Machine-learning estimates, not calculations

Within surrogate r2SCAN+rVV10, hexagonal WSe2 (0001) on L-Mg2NF (001) is found to have a W_sep of 0.47 J/m2.
hexagonal Mo2GaC (10-12) on body-centered tetragonal In (001) was studied in surrogate r2SCAN+rVV10, where its W_sep equals 1.95 J/m2.
Within surrogate r2SCAN+rVV10, orthorhombic Cu3Sn (100) on cubic Fe (110) is found to have a W_sep of 3.5 J/m2.
Within surrogate r2SCAN+rVV10, cubic Ag2O (110) on tetragonal SnO2 (110) is found to have a W_sep of 1.14 J/m2.